Crystal, Space group, Case, Theory, Remark, Result
BiPd6Y2, "C2/m, No. 12", -, ML-r2SCAN, -, plasma frequency 3.61 eV
RaZnBO3F, "P-6, No. 174", substitutional silicon impurity at the boron site (Si_B), ML-HSE06, further charges may be stable, acceptor level (0/1-) above E_v 3.81 eV